Surrogate-model predictions

crystal	symmetry	case	functional	remark	donor level (+/0) above Ev [eV]
monoclinic HfO2	#14	Ni_{i}-Cr_{i} associate	estimated DFT-HSE06	shallow levels aren't counted	3.66